Neural-network predictions for real and hypothetical materials (not simulated directly):

At the ML-r²SCAN level, the (11-1) surface of Na2HfO3 in C2/c shows an ionisation energy of 4.95 eV.
According to ML-r²SCAN+rVV10, ScVF7 in No. 74 has a formation enthalpy of -3.61 eV per atom.
At the ML-HSE06 level, F_O in FeTiMoO6 in No. 86 (remark: further charges may be stable) shows a (+/0) donor level above the valence band of 1.23 eV.
According to ML-r²SCAN, a dilute Cu impurity in iridium in No. 194 has an enthalpy of solution from the pure element of 0.42 eV.
According to ML-r²SCAN, amorphous Al52Fe48 oxide (remark: a learned potential made the glass) has a static relative permittivity of 11.5.
At the ML-r²SCAN on a learned potential's paths level, V_Te migration in AcTaTe4 in No. 14 (ion charge: -2, path: the easiest) shows a diffusion energy barrier of 0.80 eV.
At the ML-r²SCAN+rVV10 level, La4Hg2PbSnO2 in No. 65 shows a compression modulus of 67 GPa.
According to ML-r²SCAN, LiMoSe2 in No. 194 has an average electron effective mass of 0.83 m0.
According to ML-HSE06, a (10-10)-oriented SrIn2AsP surface in No. 186 (from the bulk band edges) has an ionisation energy of 3.15 eV.
At the ML-r²SCAN level, a (010)-oriented Er5Si4 surface in No. 14 shows a work function of 4.14 eV.
According to ML-r²SCAN, a dilute Sr solute in Cu in P63/mmc has an enthalpy of solution from the pure element of 2.75 eV.
According to ML-r²SCAN, YScTe2Se2 in No. 14 has a shear modulus of elasticity of 24.7 GPa.
According to ML-r²SCAN with HSE06 band edges, Pr_Mg in MgZn2Ge2As4 in No. 2 (in the growth that favours it most) (remark: further charges may be stable) has a ΔHf (EF = E_VBM + Eg/2) of 1.33 eV.
At the ML-HSE06 level, MgBiOF3 in No. 176 shows an estimated band gap of 5.32 eV.
According to ML-r²SCAN, Ba2In2O5 in P4/mmm has an effective mass of a hole (m*h) of 0.85 m0.
At the ML-r²SCAN+rVV10 level, Ca8Zn23MnTe32 in No. 111 shows a compression modulus of 42.0 GPa.